These calculated values have been blurred a little, so none is exact.

Here the electron barrier for an Os(0001)/Sn-terminated CaSnO<sub>3</sub>(010) stack is given by approximate r2SCAN+rVV10 with HSE06 band edges as 1.68 eV.
Property: binding energy (positive if they attract) (between neutral defects); system: a defect pair of the S vacancy and a N dopant on a S site in molybdenite (MoS<sub>2</sub>) (P6<sub>3</sub>/mmc); approximate hybrid DFT (HSE06) value: 1.33 eV.
For the solute-vacancy binding energy (positive if they attract) of migration of the Sn<sub>Nb</sub>–V<sub>Nb</sub> pair in Nb, approximate DFT (r2SCAN) yields 0.44 eV.
Going by approximate hybrid DFT (HSE06), the partition energy (inside AlAs less inside GaAs) for indium substituted for aluminum or gallium at the interface between AlAs and the GaAs(001) substrate (1.56×10¹⁴ per cm²) should be about -0.1 eV.
Evaluating the binding energy (positive if they attract) (between neutral defects) for Ge on La's site next to Hf on La's site in hexagonal La2O3 (P-3m1) (remark: the host may rearrange around Ge_La–Hf_La(0); a level of Hf_La(0) may be missing) with approximate hybrid DFT (HSE06) gives about 3.3 eV.
For the transition level above valence band (+3/+1) of As on N's site next to interstitial F in wurtzite GaN (P63mc) (remark: the host may rearrange around As_N–F_i(+1); As_N–F_i can rearrange into a lower defect; the host may rearrange around As_N–F_i(+3)), approximate DFT (r2SCAN) yields -0.04 eV.
Density functional theory with approximate DFT (r2SCAN) puts the activation energy of diffusion for migration of the Al<sub>Ru</sub>–V<sub>Ru</sub> pair in Ru at 4.5 eV.
Approximate hybrid DFT (HSE06) binding energy (positive if they attract) (Fermi level at the host's own trapped hole's level) for S on O's site next to Zr on Ga's site in beta-Ga2O3 (C2/m) (remark: S_O–Zr_Ga(+5) may not be converged; the host may rearrange around S_O–Zr_Ga(+5); S_O(+4) may not be converged; the host may rearrange around S_O(+4)): about -0.97 eV.
The approximate hybrid DFT (HSE06) data give the transition level above valence band (+1/-1) for a defect pair of a S dopant on an O site and a F dopant on an O site in alpha-quartz SiO<sub>2</sub> (P3<sub>2</sub>21) (remark: F_O–S_O(+1) has rearranged away from the named sites) as about 5.1 eV.
The entry for a substitutional Tl impurity (Ge or Si site) at the Si<sub>0.75</sub>Ge<sub>0.25</sub>-on-Si(110) interface (1.19×10¹⁴ per cm²) (remark: the alloy is an ordered stand-in) records the approximate DFT (r2SCAN) segregation energy (from the interior of Si) as -0.1 eV.
Estimated migration barrier (within the (0 0 1) plane) for Ag<sub>i</sub> migration in aluminum nitride (AlN) (singly positive) (approximate DFT (r2SCAN)): about 1.24 eV.
For the lowest energy found relative to the nearest pair (charge +2, 4.2 Å apart) for a defect pair of a Si dopant on a Sc site and a F dopant on an O site in bixbyite Sc<sub>2</sub>O<sub>3</sub>, the approximate DFT (r2SCAN) value is 0.71 eV.
For the metastable transition level below conduction band (+1/0) of O on P's site next to Sn on In's site in zinc-blende InP (F-43m), approximate hybrid DFT (HSE06) yields about 1.06 eV.
In approximate hybrid DFT (HSE06), the binding energy (positive if they attract) (B_Mg(-1) + N_O(-1) → B_Mg–N_O(-2)) associated with B on Mg's site next to N on O's site in MgO (Fm-3m) is 1.56 eV.
For the electron barrier from the first layer into the second for an InAs/In<sub>0.625</sub>Al<sub>0.375</sub>As<sub>0.625</sub>Sb<sub>0.375</sub> heterostructure, strained to GaSb (001), the approximate HSE06 + SOC value is 0.54 eV.
For a defect pair of a native O interstitial and an Al dopant on a Zn site in indium gallium zinc oxide (InGaZnO<sub>4</sub>) (P2/m, an ordered alloy), the approximate DFT (r2SCAN) metastable transition level above valence band (0/-1) is about 1.09 eV.
Approximate DFT (r2SCAN) puts the binding energy (positive if they attract) (Fe_Ga(-1) + O_N(+1) → Fe_Ga–O_N(0)) for a defect pair of an O dopant on a N site and a Fe dopant on a Ga site in gallium nitride (GaN) at 1.20 eV.
For a system consisting of a defect pair of the O vacancy and a F dopant on an O site in cassiterite (SnO<sub>2</sub>), the approximate DFT (r2SCAN) binding energy (positive if they attract) (F_O(+1) + v_O(+2) → F_O–v_O(+3)) is about -0.43 eV.
